compound; functional; remark; result
TaPt2–β-Ga2O3(-201) interface; ML-r2SCAN meta-GGA; -; interface energy 1.21 J m-2
amorphous Ti46Ga31Sr23 oxide; ML-HSE06 hybrid DFT; a learned potential made the glass; predicted E_gap (incl. tail states) 4.50 eV